crystal; symmetry; case; method; remark; result
CuTi5Nb18O36; P1; -; ML-r²SCAN+U; -; modulus of elasticity in shear 65 GPa
ZnSnP2; I-42d; Si on Zn's site; ML-r²SCAN with HSE06 band edges; further charges may be stable; (+/0) CTL above the VBM 1.42 eV
Ti6AlSn; P-6m2; Ti and Sn on each other's sites, charge: 0; ML-DFT-r2SCAN; -; defect formation energy E_form of a closely spaced antisite pair 1.23 eV
non-crystalline germanium yttrium lanthanum oxide (Ge0.51Y0.3La0.19O1.755); -; -; an ML model of a learned potential; -; dens. 4.73 g/cc